The following values are all machine-learning estimates of the named functional's results, rather than calculations or measurements. Some random noise has been added.

For the interfacial work of separation for the silver(001)/hafnium monosilicide (111) interface after the addition of F at 1/3 monolayer coverage (remark: this method has passed no lab check, and failed one on pairs that react), the estimated r2SCAN+rVV10 value is 1.2 J m⁻².
Going by estimated DFT (r2SCAN), the relaxed interfacial work of separation for bismuth(0001) on Mo-terminated molybdenum diboride (0001) with 1.14 ML of O where the two meet (remark: not checked against measurements) should be about 0.4 J m⁻².
Based on estimated DFT (r2SCAN), the interfacial work of separation for gold(111) bonded to Mo-terminated molybdenum diboride (0001) with an amount of F equivalent to 0.43 ML in between (remark: not checked against measurements) is estimated at 1.44 J m⁻².
The table lists the estimated r2SCAN+rVV10 relaxed separation work (lower of the values for leaving the impurity on the film or on the substrate) for the platinum(111)-on-PtCoO2(01-12) interface carrying S at a dose of 1.2e15 cm^-2 (remark: this method has passed no lab check, and failed one on pairs that react) as 1.40 J m⁻².
Note that the estimated DFT (r2SCAN) relaxed work of separation for a film of tungsten(110) on TaN-terminated ditantalum nitride (10-11) with O impurities at 3.5e14 cm⁻² at the interface (remark: not checked against measurements) is 2.4 J m⁻².
When silver(001) on titanium nitride (110) with 2.6e14 atoms/cm² of B where the two meet (remark: not checked against measurements) is treated with estimated DFT (r2SCAN), the relaxed adhesion energy (work per area to split the interface, minimized over which surface keeps the impurity) is 1.44 J m⁻².
Estimated DFT (r2SCAN) | tin(100) bonded to yttrium fluoride (001) with F at 5.7 atoms per nm² in between (remark: not checked against measurements) | relaxed interfacial work of separation | 0.8 J m⁻²
Evaluating the work of separation (relaxed separated slabs minus the joined interface, per unit area, with the impurity on its preferred side) for titanium nitride (001) on tantalum(V) nitride (110) with an amount of O equivalent to 0.54 ML where the two meet (remark: not checked against measurements) with estimated DFT (r2SCAN) gives about 0.32 J m⁻².
The estimated DFT (r2SCAN) functional places the separation energy per unit area (after relaxation, impurity kept on the side that minimizes the energy) for a layer of antimony(0001) on a substrate of zinc oxide (10-10) with 6.0e14 F atoms per square centimetre sandwiched between them (remark: not checked against measurements) at 0.7 J m⁻².
In the case of the interface between copper(111) and molybdenum diboride (10-14) containing S at a coverage of 0.17 ML (remark: not checked against measurements), the interfacial work of separation (both surfaces relaxed, impurity retained by the one that binds it more strongly) from estimated DFT (r2SCAN) is 1.4 J m⁻².
According to estimated r2SCAN+rVV10, the relaxed work of separation (impurity left on the energetically preferred surface) for calcium tungstate (001) covered first with 9.8e14 Cl atoms per square centimetre and then with iridium(111) (remark: this method failed a lab check: a work of adhesion's change between two substrates) equals about 0.3 J m⁻².
For an overlayer of vanadium(110) on hafnium carbide (110) with B at a dose of 6.6e14 cm^-2 at the buried interface (remark: this method has passed no lab check, and failed one on pairs that react), the relaxed work of separation (impurity left on the energetically preferred surface) expected from estimated r2SCAN+rVV10 is 5.39 J m⁻².
For a system consisting of the interface between gold(111) and corundum-structured gallium oxide (11-20) containing N at 0.27 monolayer coverage (remark: not checked against measurements), the estimated DFT (r2SCAN) separation energy per unit area (after relaxation, impurity kept on the side that minimizes the energy) is 0.2 J m⁻².
Within estimated DFT (r2SCAN), the relaxed work of adhesion for titanium nitride (001) deposited over H at an areal density of 2.1 nm^-2 on Ti-terminated titanium aluminum carbide 312 (0001) (remark: not checked against measurements) comes to about 2.28 J m⁻².
Here the work of separation (relaxed separated slabs minus the joined interface, per unit area, with the impurity on its preferred side) for B-terminated zirconium diboride (0001) coated with scandium(0001), with an amount of Zr equivalent to 1.14 ML at the boundary (remark: not checked against measurements) is given by estimated DFT (r2SCAN) as 3.52 J m⁻².
Applied to the tungsten(110)/Si-terminated cobalt monosilicide (111) junction incorporating 1.1e15 Si atoms per square centimetre (remark: not checked against measurements), estimated DFT (r2SCAN) gives the impurity-modified work of separation as about 3.02 J m⁻².
The value we adopt for the estimated DFT (r2SCAN) impurity-modified work of separation of silver(111) on baddeleyite-structured hafnium oxide (001) with 1/4 ML of Mn between them (remark: not checked against measurements) is 0.9 J m⁻².
